Estimates, from a fitted model

ML-estimated electrical resistivity [μΩ cm]:
SrNi$_{2}$As$_{0.2}$P$_{1.8}$ | 44.3
DyNi2P | 63
CsBa$_{2}$S$_{2}$ | 87
EuY3N3 | 143
Al$_{3}$C | 36.0
As$_{3}$Ge$_{4}$ (R-3m, No. 166) | 44.5
Cr$_{1.5}$Os$_{0.5}$As | 323
NdFe4B4 | 114